formula, symmetry, functional, zone-center wavenumber νLO of the highest longitudinal mode [cm⁻¹]
monoclinic TmSeO4Tc, "C2/m, no. 12", ML-r2SCAN, 918
rhombohedral Ca3TiO6, "R-3, no. 148", ML-r²SCAN+U, 739
monoclinic NiGeS2, "Pm, no. 6", ML-r2SCAN, 385
triclinic SnMgCu2Te3S, "P-1, no. 2", ML-r2SCAN, 336
MnSn(GeO4)2, P21/m, ML-r²SCAN+U, 839
monoclinic Ga2CaBa2P4, "C2/m, no. 12", ML-r²SCAN+rVV10, 368
monoclinic Ca2SiSe4, "C2/c, no. 15", ML-r2SCAN, 455
rhombohedral Y2Ra3CSO7, "R-3c, no. 167", ML-r2SCAN, 1342